Predictions of a model fitted to DFT for known or invented materials (not first-principles results)

compound  space group  theory  result
Y3FeTe2  P-3m1  ML-r2SCAN+rVV10  Poisson ratio 0.26
La2AuSi4  P-4m2, No. 115  ML-DFT-r2SCAN  interband ε2 (1.5 eV) 26